Machine-learning estimates for possibly hypothetical materials (not first-principles results).

Task: estimate the ML-r2SCAN+rVV10 with HSE06 band edges result for the BaWO<sub>4</sub>(001) [I4<sub>1</sub>/a]/CuAlO<sub>2</sub>(10-10) [P6<sub>3</sub>/mmc] heterointerface.
Answer: valence band lineup (BaWO<sub>4</sub> measured from CuAlO<sub>2</sub>) -2.74 eV